formula & space group & theory & shear modulus [GPa] \\
\hline
Ag2BaCaSb2 & P-3m1, no. 164 & ML-r²SCAN+rVV10 & 31 \\
AuInPd6 & Cmcm, no. 63 & ML-r2SCAN & 43 \\
NbV5C3 & P-3m1 & ML-r²SCAN+rVV10 & 115 \\
Li2CaBi6Te2 & Aea2 & ML-r²SCAN+rVV10 & 13 \\
Sc3AsTe3 & P21/m & ML-r²SCAN+rVV10 & 33 \\
MgScZn & Imma, no. 74 & ML-r2SCAN & 41 \\
CaK2O6P2 & C2/m, no. 12 & ML-r2SCAN & 33 \\
Rb2Co(H2P2O7)2·2H2O & P-1, no. 2 & ML-r²SCAN+U & 13 \\
CuC3O2Cl4H3 & P-1 & ML-r²SCAN+rVV10 & 6 \\
Hf4GeC2S & P-6m2 & ML-r2SCAN & 115 \\
Al3Cu9Ge & P6_3/m, no. 176 & ML-r2SCAN & 57 \\
AgAl3Sb2Te2 & P-1 & ML-r2SCAN & 22 \\
Zr15Si10Se2S8 & R3 & ML-r2SCAN & 66 \\
Ge3Ir4SnSr2 & P-4m2, no. 115 & ML-r2SCAN & 47 \\
GaIrNiZn & F-43m, no. 216 & ML-r2SCAN & 49 \\
Al8AsGa4P11 & Cm, no. 8 & ML-r²SCAN+rVV10 & 52 \\